Machine-learning estimates, not calculations

ML-predicted r2SCAN run on SiC (P63mc), La atom at an interstitial site carrying total charge +1, 4H finished: migration enthalpy = 2.08 eV
ML-r2SCAN run on Al2O3, interstitial As atom with charge +3, corundum finished: migration barrier = 3.17 eV